Approximate values: calculated results with some random noise added.

With the approximate r²SCAN functional, the unrelaxed W_sep for W3Pd on amorphous Al2O3 (remark: a learned potential made the glass) works out to about 2.1 J m-2.
Question: For the single-layer SnO/W(110) interface (remark: the sheet didn't stay whole), what is the unrelaxed work of adhesion in approximate r²SCAN+rVV10? Answer: 1.41 J m-2.
The approximate r²SCAN result for the unrelaxed W_sep of amorphous Al2O3 covered by crystalline MoTi, interfacial oxygen 2 nm⁻² (remark: a learned potential made the glass) is 3.36 J m-2.
The predicted unrelaxed W_sep for amorphous Al2O3 covered by crystalline WZrN2 (remark: a learned potential made the glass), using approximate r²SCAN, is 1.00 J m-2.
For the single-layer PtS2/Ru(10-11) interface (remark: the sheet didn't stay whole), approximate r²SCAN+rVV10 gives the unrelaxed work of adhesion as 2.14 J m-2.
In the approximate r²SCAN description of amorphous HfSiO4 covered by crystalline TiN, interfacial oxygen 2 nm⁻² (remark: a learned potential made the glass), the unrelaxed W_sep is about 2.5 J m-2.
When crystalline PtRu on amorphous HfO2 with 7 O/nm² between them (remark: a learned potential made the glass) is treated with approximate r²SCAN, the unrelaxed W_sep is 2.24 J m-2.
